Estimates, from a fitted model

# ML-estimated formation enthalpy [eV/atom]; ML-estimated volume per atom [Å³]
Rb$_2$NaPuCl$_6$ = -2.34 31.0
La$_3$U$_3$Si$_7$Ni$_9$ = -0.69 17.00
ThPt$_3$ = -1.05 18.37
Li$_2$PaF$_7$ = -3.69 12.04